Estimates, from a fitted model

Columns: ML-estimated Debye temperature θ_D [K]; ML-estimated bulk modulus [gigapascals]; ML-estimated isotropic shear modulus [GPa]; ML-estimated atomic volume [Å³]
MnNi₁.₆Au₀.₄Sb 211 114 28.9 14.86
Mn₀.₁Zr₀.₄Pb₀.₃₃Bi₂.₁₇Te₄ 158 37.5 19.7 32.7
AsCu₅Mg 294 102 41.4 13.54
Ru₂SnTi 444 221 122 15.08
Rb4Mo2Cl10O 169 16.2 8.3 27.5
Al0.34Ti3Ga0.66 450 112 58 16.63
NdRh₄Sb₁₂ 255 96 49.2 23.6
IrLaSn 234 110 42.6 22.7
ErPtSi₃ 351 137 70 17.18
Pd₀.₉₈Ni₀.₀₂ 277 193 47.4 14.80
GdPtSbV₆W₃ 326 181 78 16.20
B₄Mn₄Sc 699 191 131 9.79
Na2Cd3B2S7 229 37.7 14.4 21.4
AuGe 182 95 26.7 18.70
HoMoC2 500 200 117 12.77
AgAlB2 485 128 72 11.31